At the ML-r²SCAN level, a-Hf–In–Zn–Ge–O (13.3 at.% Hf, 11.8 at.% In, 8 at.% Zn, 4.9 at.% Ge and 62 at.% O) (remark: a learned potential made the glass) shows a static dielectric constant of 16. At the ML-r²SCAN+rVV10 level, Cs$_{10}$O$_{3}$I$_{4}$ [I4/mmm, tetragonal] shows a hole mass of 1.7 m_e. At the ML-HSE06 level, Sn3B7Te2F27 [Cc] shows an estimated band gap of 2.9 eV. According to ML-HSE06, a-Y–Si–Ta–O (16.4 at.% Y, 11.1 at.% Si, 7.3 at.% Ta and 65.2 at.% O) (remark: a learned potential made the glass) has an estimated gap with tail states of 5.2 eV. According to ML-r²SCAN+rVV10, SrCa$_{3}$Ni [Pmn2$_{1}$, orthorhombic] has a formation energy of 0.0 eV per atom. At the ML-r²SCAN level, the (001) surface of Nb5S4 [I4/m] shows a surface energy of 0.9 J/m². According to ML-r²SCAN+rVV10, a-Bi–Al–O–N (24.2 at.% Bi, 18.3 at.% Al, 44.8 at.% O and 12.6 at.% N) (remark: a learned potential made the glass) has a density of 6.6 g/cm³. At the ML-r²SCAN+rVV10 level, YNiSb (110) on an Au (111) substrate (remark: this method failed a lab check) shows a work of separation of 2.3 J/m². At the ML-r²SCAN level, PrLi3Sb2(10-12) [#164] shows a surface energy of 0.6 J/m². At the ML-r²SCAN level, CoNiPt6 [C2] shows a mean linear thermal expansion at 300 K of 10 ppm/K. According to ML-HSE06+SOC, the interface of In$_{0.375}$Al$_{0.625}$N with In$_{0.0625}$Ga$_{0.9375}$N, coherently strained to (10$\bar{1}$0)-oriented Al$_{0.5625}$Ga$_{0.4375}$N (remark: this method failed a lab check) has an electron barrier from the first layer into the second of 0.3 eV. According to ML-HSE06, VAuAl$_{2}$S$_{4}$ [Pmn2$_{1}$, orthorhombic] has an estimated band gap of 1.4 eV. At the ML-r²SCAN+rVV10 level, a-Sn–Zr–Ga–O (22.3 at.% Sn, 8.5 at.% Zr, 3 at.% Ga and 66.2 at.% O) (remark: a learned potential made the glass) shows a formation energy of -2.2 eV/atom. At the ML-HSE06+SOC level, the interface of AlAs$_{0.1875}$Sb$_{0.8125}$ with In$_{0.4375}$Ga$_{0.5625}$As$_{0.375}$Sb$_{0.625}$, coherently strained to (001)-oriented InP (remark: this method failed a lab check) shows an electron barrier from the first layer into the second of -0.5 eV. According to ML-r²SCAN+rVV10, a Sc (0001) contact to GaS monolayer has a unrelaxed work of separation of 6.0 J/m². According to ML-r²SCAN, Er$_{2}$Ta$_{3}$Ti$_{2}$As$_{2}$C$_{6}$ [Cm, monoclinic] (remark: 4f levels left out) has an estimated band gap of 0.0 eV. According to ML-r²SCAN, Al$_{2}$SiCN$_{2}$ [Cmc2$_{1}$, orthorhombic] has an estimated band gap of 4.2 eV. At the ML-r²SCAN+rVV10 level, Rh(111) on Mo2N(001) (anti-anatase structure) (remark: this method failed a lab check) shows a work of separation of 4.2 J/m². At the ML-r²SCAN+rVV10 level, a-Bi–Sn–In–O (25 at.% Bi, 7.7 at.% Sn, 5.8 at.% In and 61.5 at.% O) (remark: a learned potential made the glass) shows a formation energy of -1.5 eV/atom. At the ML-r²SCAN level, a neutral oxygen monovacancy (v$_\text{O}$) in Sr$_{5}$Hf$_{5}$V$_{4}$P$_{6}$O$_{40}$ [Pbcn, orthorhombic] (at the O-rich extreme) shows a formation energy of 3.2 eV. At the ML-r²SCAN level, Sc2PdAu3Al4 [P-4m2] shows a plasma frequency of 4.9 eV. At the ML-r²SCAN level, a-SnSeS (atomic ratio Sn:Se:S = 11:49:40) (remark: a learned potential made the glass) shows a static dielectric constant of 8. According to ML-r²SCAN+rVV10 with HSE06 band edges, AlF$_{3}$ (0001) with a TiB$_{2}$ (0001) overlayer, fit 3 (remark: this method failed a lab check) has an electron barrier of 3.2 eV. According to an ML model of the study of adsorption in HSE06 (starting from r²SCAN+rVV10's structures), a (150) slab of Zr$_{2}$NbP [Cmcm, orthorhombic] has an adsorption energy of S by HSE06 of -3.8 eV.